Machine-learning estimates, not calculations

ML-estimated HSE06 run on beta-Si3N4 (P63/m), La on Si's site next to a vacancy of Si finished: binding energy (positive if they attract) (Fermi level at the valence band's top) = 3.58 eV
ML-predicted HSE06 run on hafnon, HfSiO4, nearest-neighbour configuration of substitutional S on the O site and Sn substituting for Si finished: binding energy (positive if they attract) (Fermi level at the conduction band's bottom) = 0.44 eV
estimated HSE06 run on zinc-blende BN, one P atom in place of a host B atom immediately neighbouring one Al atom in place of a host B atom finished: stabilization energy of the pair in Al_B(0) + P_B(0) → Al_B–P_B(0) = 0.38 eV
estimated HSE run on polar orthorhombic HfO2 (Pca21), pair made of a vanadium interstitial defect and an O monovacancy finished: E_bind (neutral pair from neutral constituents, isolated defects minus complex) = 1.17 eV
surrogate HSE06 run on c-Si, nearest-neighbor pair of Pd in place of one Si atom and a Pd atom occupying a Si site finished: binding energy for Pd_Si(0) + Pd_Si(0) → Pd_Si–Pd_Si(0) = 1.27 eV
ML-HSE06 run on wurtzite ZnO, S occupying one O site with Sn occupying one Zn site as its nearest neighbour finished: binding energy (positive if they attract) (S_O(0) + Sn_Zn(+1) + e⁻ → S_O–Sn_Zn(0)) = -0.01 eV
ML-HSE06 run on β-Ga2O3, Cd on Ga's site next to interstitial Be finished: E_B (neutral) = 4.2 eV
estimated HSE06 run on monoclinic ZrO2, Li_Zr-Ti_Zr complex finished: binding energy when E_F lies at the host's own trapped hole's level = 0.03 eV
ML-predicted HSE06 run on fluorite CaF2, Sc on the Ca sublattice and Mg on the Ca sublattice on neighbouring sites finished: E_B (neutral) = 0.18 eV
ML-HSE06 run on low quartz (SiO2), As_O substitution paired with a N atom occupying an O site finished: binding energy with the Fermi level at mid-gap = 1.96 eV
estimated HSE06 run on bixbyite Y2O3, As substituting for O immediately neighbouring Sr occupying one Y site finished: pair binding energy at total charge +4 = 2.05 eV
surrogate HSE06 run on zinc-blende InP (F-43m), Ga substituting for P as a nearest neighbour of a vacancy left by a missing P atom finished: energy gain upon Ga_P(-2) + v_P(+1) → Ga_P–v_P(-1) = 0.93 eV
ML-predicted HSE06 run on 3C-SiC, Cl on C's site next to P on Si's site finished: binding energy with the Fermi level at mid-gap = -0.34 eV
surrogate HSE06 run on wurtzite GaN, nearest-neighbor pair of an extra, interstitial Ni atom and a V_Ga vacancy finished: binding energy (positive if they attract) (v_Ga(0) + Ni_i(+2) → v_Ga–Ni_i(+2)) = 2.15 eV
ML-estimated HSE06 run on α-quartz GeO2, Li_Ge-Si_O complex finished: defect-pair binding energy for Li_Ge(+1) + Si_O(+4) → Li_Ge–Si_O(+5) = 8.04 eV
ML-predicted HSE06 run on A-La2O3, Na on La's site next to Se on O's site finished: binding energy (positive if they attract) (Fermi level at the conduction band's bottom) = 0.55 eV